All results below come from a machine-learned surrogate that estimates what the named method would give; none is a calculation or measurement. Some random noise has been added.

The estimated r2SCAN number for the impurity-modified work of separation of Ag(111) on Ca-ended orthorhombic perovskite-type CaSnO3(010) with 0.85 ML of Si trapped beneath the film (remark: not checked against measurements) is 1.4 J/m2.
For the relaxed adhesion energy (work per area to split the interface, minimized over which surface keeps the impurity) of a film of Rh(111) on O-ended delafossite-type PtCoO2(0001) with 1.0e15 N atoms per square centimetre at the interface (remark: not checked against measurements), estimated r2SCAN yields 0.26 J/m2.
Evaluating the work of separation (relaxed, with the impurity staying on whichever surface gives the lower energy) for Bi(0001)/A-type sesquioxide-type La2O3(0001) with C at a coverage of 1.29 ML between film and substrate (remark: this method failed a lab check: a work of adhesion's change between two substrates) with estimated r2SCAN+rVV10 gives 0.7 J/m².
This section concerns the interface between Pt3Sn(111) and Pd-ended PdCoO2(0001) (delafossite structure) containing Cl at 1/2 monolayer coverage (remark: not checked against measurements), whose relaxed adhesion energy (work per area to split the interface, minimized over which surface keeps the impurity) in estimated r2SCAN is 0.3 J/m².
Our estimated r2SCAN+rVV10 estimate of the work of adhesion (energy per area to part the interface into relaxed surfaces, leaving the impurity where the energy is lower) for Ni(001)/Y2SiO5(001) (X2 oxyorthosilicate structure) with 1.2e15 atoms/cm² of Zr between film and substrate (remark: this method failed a lab check: a work of adhesion's change between two substrates) is 2.1 J/m2.
